Machine-learning estimates for real and hypothetical materials (not first-principles results):

Calculations on the (131) surface of Ta6N5 in C2/m with ML-RPBE yield an E_ads(O) from RPBE of -1.45 eV.
With ML-r²SCAN, we obtain for Al4Sn8Pt2RhAu6 in I4/mmm an ω_p of 5.48 eV.
Calculations on CsKO in I4/mmm with ML-r²SCAN+rVV10 yield a bulk modulus of 23.2 GPa.
With ML-r²SCAN+rVV10, we obtain for Cd3(C4O4)2(OH)2 in C2/m an estimated bandgap of 2.66 eV.
With ML-r²SCAN with HSE06's shift, we obtain for a-Al–La–Zr–O (20.4 at.% Al, 15.3 at.% La, 3.5 at.% Zr and 60.7 at.% O) (remark: a learned potential made the glass; this method failed a lab check) an estimated optical band gap (Tauc) of 5.66 eV.
Calculations on C4H6AgF6N2Sb in P2_1/c with ML-r²SCAN+rVV10 yield a hole effective mass of 4.7 m₀.
With ML-r²SCAN, we obtain for Hf2Mg3Zn3Rh8 in Pm an ω_p of 4.42 eV.
Calculations on Va_{As} in Li11ZrAs5 in Cm (growth conditions giving the lowest defect formation energy) with ML-r²SCAN with HSE06 band edges (remark: further charges may be stable) yield a defect formation enthalpy with the Fermi energy at midgap of 1.00 eV.